Rough figures, taken from calculations and perturbed at random

According to approximate HSE06, Pt on Si's site next to interstitial O in diamond cubic Si has a binding energy (positive if they attract) (Pt_Si(+1) + O_i(0) → Pt_Si–O_i(+1)) of -0.06 eV.
At the approximate HSE06 level, the Sb interstitial, q = +3 in GaN (wurtzite) (remark: In r2SCAN another form that isn't compact lies up to 0.1 eV below the one that the barrier counts from) shows a long-range migration barrier (within the (0 0 1) plane) of 1.67 eV.
According to approximate HSE06, the nearest-neighbour pair of a vacancy on the Ga sublattice and one As atom in place of a host Ga atom in zinc-blende GaAs (F-43m) (remark: As_Ga–v_Ga can rearrange into a lower defect) has a 0/-1 transition level relative to the CBM (downward) of 0.99 eV.
According to approximate HSE06, a single Sn atom replacing Ga in the first coordination shell of Sn at a site normally held by Ga in crystalline InGaZnO4, with Ga and Zn ordered in rows has a binding energy with the Fermi level at mid-gap of -0.51 eV.
At the approximate HSE06 level, a complex of substitutional Mg on the Hf sublattice and Y substituting for Hf in monoclinic HfO2 (P21/c) (remark: the host may rearrange around Mg_Hf–Y_Hf(+1); the host may rearrange around Mg_Hf(+1)) shows a stabilization energy of the pair in Mg_Hf(+1) + Y_Hf(0) → Mg_Hf–Y_Hf(+1) of 1.02 eV.
At the approximate HSE06 level, N substituting for O immediately neighbouring Al at a site normally held by Sn in rutile SnO2 (P42/mnm) (remark: Al_Sn–N_O(+3) has rearranged away from the named sites) shows a thermodynamic +4/+3 level above the valence band of 1.63 eV.
At the approximate r2SCAN level, the +1 state of vacancy-assisted N on O sites (with V_O) in SiO2 (α-quartz) (remark: r2SCAN's barrier changed by -0.33 eV from the smaller supercell to the larger, so it may not be converged in the cell's size; In r2SCAN a form with the empty site further from the guest, or the host further rearranged, lies up to 1.1 eV below the lowest compact form; The r2SCAN search in 72 sites also met a path whose top is at only about 3.4 eV) shows a kinetic barrier to long-range diffusion (in all three dimensions) of 3.81 eV.
At the approximate r2SCAN level, Ga migration by the vacancy mechanism in InP (F-43m) (zinc-blende, on In's site, paired with a vacancy of In, charge -3) shows a hopping barrier for long-range diffusion (in all three dimensions) of 2.69 eV.
At the approximate HSE06 level, Cl on O's site next to Li on Zn's site in wurtzite ZnO (remark: Li_Zn probably holds its hole too weakly here) shows a fixed-charge binding energy for Cl_O(+1) + Li_Zn(-1) → Cl_O–Li_Zn(0) of 0.75 eV.
At the approximate HSE06 level, the Ga_Si-V_C pair in 4H-SiC shows a binding energy (positive if they attract) (Ga_Si(-1) + v_C(+1) → Ga_Si–v_C(0)) of 1.9 eV.
At the approximate HSE06 level, a complex of substitutional La on the Hf site and the Mg_Hf substitutional defect at nearest-neighbour separation in Hf0.5Zr0.5O2 in hafnia's polar orthorhombic form, with Hf and Zr in alternate (001) planes (remark: the host may rearrange around Mg_Hf(0)) shows a binding energy (positive if they attract) (between neutral defects) of 1.58 eV.
At the approximate HSE06 level, one N atom in place of a host O atom next to N at a site normally held by O in rutile GeO2 shows a transition level for +2/0 relative to the VBM of 1.24 eV.
According to approximate HSE06, a nearest-neighbor pair of Sc at a Zr site and Hf in place of one Zr atom in m-ZrO2 has a transition level above valence band (+2/0) of 0.51 eV.
According to approximate HSE06, the 1NN complex of a single Ti atom replacing Al with one Ga atom in place of a host Al atom in wurtzite AlN has a distance of the 0/-1 level below the conduction band of 0.85 eV.
At the approximate HSE06 level, carbon on the arsenic site next to tellurium on the arsenic site in zinc-blende AlAs shows a binding energy (Fermi level at mid-gap) of 1.12 eV.
According to approximate HSE06, a complex of La occupying one Al site and Hf substituting for Al at nearest-neighbour separation in alpha-Al2O3 (R-3c) (remark: Hf_Al–La_Al(+3) may not be converged) has a transition level above valence band (+3/+2) of -0.17 eV.